ML-r2SCAN+rVV10, quasi-harmonic to first order gives ordered Na3Sr1.5Ca1.5Bi2 in Immm, orthorhombic a mean linear thermal expansion coefficient at room temperature from r2SCAN of 27.7 10⁻⁶/K.
ML-r2SCAN, quasi-harmonic to first order gives BGa3Ir6Li6Zr2 in R3m, rhombohedral a mean linear thermal expansion coefficient at room temperature from r2SCAN of 10.4 10⁻⁶/K.